These calculated values have been blurred a little, so none is exact

Compound, Space group, System, Functional, Remark, Result
cubic diamond (carbon), -, H_i–Sn_C, approximate DFT-HSE06, -, binding energy (energy cost of separating the pair) for neutral defects 0.2 eV
monoclinic hafnium oxide, "P21/c, #14", Sc_Hf–In_Hf, approximate DFT-HSE06, -, binding energy (energy cost of separating the pair) for neutral defects -0.08 eV
wurtzite gallium nitride, -, F_N–C_Ga, approximate DFT-HSE06, -, binding energy (energy cost of separating the pair) for C_Ga^{•} + F_N^{••} -> (C_Ga-F_N)^{•••} 1.25 eV
zincblende silicon carbide, -, V_Si–O_C, approximate DFT-HSE06, -, (+/0) level's depth below the conduction band minimum 1.17 eV
HfZrO4 (HZO), "Pc, #7", "V_O–Al_Zr, ordered mixed crystal", approximate DFT-HSE06, -, binding energy (energy cost of separating the pair) for Al_Zr^{×} + V_O^{••} -> (Al_Zr-V_O)^{••} 0.77 eV
bixbyite indium oxide, "Ia-3, #206", N_O–Al_In, approximate DFT-HSE06, the host may rearrange around Al_In–N_O(+3), (3+/2+) level relative to the valence band maximum 2.09 eV
β-Ga2O3, C2/m, Be on Ga's site next to N on O's site, approximate DFT-HSE06, Be_Ga–N_O(+6) has rearranged away from the named sites; the host may rearrange around Be_Ga–N_O(+6); Be_Ga–N_O(+6) may not be converged, binding energy (energy cost of separating the pair) for Be_Ga^{•} + N_O^{••••} + h⁺ -> (Be_Ga-N_O)^{••••••} 2.57 eV
sapphire (alumina), -, F_O–C_O, approximate DFT-HSE06, -, (+/0) level's depth below the conduction band minimum 5.04 eV
rocksalt magnesium oxide, "Fm-3m, #225", "interstitial Al (Al_i) diffusion, singly positive", approximate DFT-HSE06, -, E_m (3D) 1.26 eV
ordered zincblende As2GaIn, "P-4m2, #115", "interstitial Mo (Mo_i) diffusion, doubly positive, unpaired electrons: 2", approximate DFT-r2SCAN, "The search reached its limit of time before it had tried every likely hop, so a lower path is likelier than usual; If the spin changes on the way, to 4 unpaired electrons, the barrier in r2SCAN could be as low as 0.62 eV; If the spin changes on the way, to 4 unpaired electrons, the barrier in HSE06 could be as low as 0.62 eV", energy barrier for migration within the (0 0 1) plane 0.74 eV
GeO2, P42/mnm, "Ag migration by the interstitial mechanism, rutile, charge +1", approximate DFT-HSE06, -, ΔE_m ([0 0 1] direction) 0.21 eV
monoclinic zirconia, "P21/c, #14", V_O–V_O, approximate DFT-HSE06, -, (4+/3+) level relative to the valence band maximum 2.99 eV